Estimates, from a fitted model

Columns: ML-estimated volume per atom [Å³]; ML-estimated linear thermal expansion coefficient [10⁻⁶/K]; ML-estimated Young's modulus E [GPa]
In1 K1 Sb2 | 34 22 33
Br2 O11 S6 | 18.4 32 16
Al3 H6 O14 Sb2 Sc1 | 9.1 10 170
B1 Mg1 Si1 | 13.5 11 160
CaSnTe3 | 34 16 32
Br2 Co1 O6 Se2 Sr2 | 18.0 18 51
Cl10 Mo3 Se7 Te2 | 27 26 23
As1 Fe1 Si1 | 14.2 10 230